These calculated values have been blurred a little, so none is exact

## diamond (carbon), Be(C)-Sn(C)
approximate HSE06 results
(0/+1) CTL above the VBM: 0.66 eV

## hafnium zirconate in Pc, Sr(Hf)-V(O), an ordered alloy
approximate HSE06 results
(-2/-1) CTL above the VBM: 4.87 eV

## polar orthorhombic hafnium dioxide in Pca2_1, F(O)-V(Hf)
approximate HSE06 results
remark: F_O–v_Hf can rearrange into a lower defect
(-3/-1) CTL above the VBM: 1.97 eV

## diamond cubic elemental silicon in Fd-3m, C(i)-C(i)
approximate HSE06 results
(-1/0) CTL above the VBM: 0.84 eV

## monoclinic zirconium oxide, N(O)-Y(Zr)
approximate HSE06 results
(-2/+1) CTL above the VBM: 2.3 eV

## α-Al2O3 in R-3c, N on O's site next to Si on Al's site
approximate HSE06 results
(+2/+3) CTL above the VBM: 0.37 eV